# Machine-learning estimates for materials that may not exist (not simulated directly)

We ran ML-r²SCAN+rVV10 with HSE06 band edges on a film of Pb (111) on olivine-type BeAl₂O₄ (100) and found that its Schottky barrier height for electrons is 4.86 eV.

When the a-SiO₂/a-HfO₂ interface with Ta–V oxide interlayer (cation ratio 50:50) is calculated with ML-r²SCAN (remark: a learned potential made the glass; this method failed a lab check; the HfO2 is largely crystalline), the ΔVt is -0.288 V.

When a film of monoclinic Y₂SiO₅ (101̄) on monoclinic TiS₃ (101̄) is calculated with ML-r²SCAN+rVV10 with HSE06 band edges, the valence band lineup (Y₂SiO₅ measured from TiS₃) is -2.58 eV.

We ran ML-HSE06 on La₄SbMoCl₅O₈ [P4mm] and found that its estimated band gap is 2.23 eV.

We ran ML-r²SCAN on Mo3AuN [Pm-3m] and found that its estimated band gap is 0.00 eV.

When non-crystalline barium-arsenic-selenium (13 at.% Ba, 6 at.% As and 81 at.% Se) is calculated with ML-r²SCAN (remark: a learned potential made the glass), the dielectric constant κ (static) is 12.2.

We ran an ML model of a dielectric-dependent hybrid with spin–orbit coupling on the KTa₀.₅Sb₀.₅O₃/BaTi₀.₅Ge₀.₅O₃ interface, pseudomorphic on SrTiO₃(001) (remark: this method failed a lab check) and found that its valence band lineup (KTa₀.₅Sb₀.₅O₃ measured from BaTi₀.₅Ge₀.₅O₃) is -0.80 eV.

When Ca₂LaH₇ [P4₁2₁2] is calculated with ML-r²SCAN, the high-frequency dielectric constant is 5.10.

When the (011̄1) surface of Sn₃Si₂TcO₉ [P3c1] is calculated with ML-r²SCAN+U, the specific surface energy is 0.66 J/m^2.

When an isolated Rh impurity in P [Cmce] is calculated with ML-r²SCAN+rVV10, the solution energy relative to the elemental solute is 0.17 eV.

We ran ML-HSE06 on Pd₄Tl₄Se₇O₇ [P6₃] and found that its high-frequency dielectric constant is 7.90.

When Ga₄Rh₅Nb [P4/mmm] is calculated with ML-r²SCAN (remark: without LO-TO splitting), the highest-frequency Γ mode without LO–TO splitting is 267 cm^-1.